ErAg₆Pd (P4/mmm, No. 123) by ML-DFT-r2SCAN => σ_abs/V for a small spherical nanoparticle in water at λ = 700–1350 nm 4.32 μm²/μm³